Neural-network predictions for materials that may not exist.

crystal; space group; method; density ρ [g/cm3]
AgAuSc₂S₅; Cm; ML-r²SCAN+rVV10; 4.8